Approximate values from a learned model for known or invented materials (not first-principles results)

## Zr19C16P4(0001) surface in R-3m
ML-r2SCAN results
work function φ: 5.7 eV

## ScTaRu2(100) surface in Pmma
ML-r2SCAN results
work function φ: 4.3 eV

## In3Mn2(102) surface in I4/mmm
ML-r2SCAN+rVV10 results
work function φ: 4.2 eV

## Ti6CP3(10-1) surface in P21/m
ML-r2SCAN results
work function φ: 4.0 eV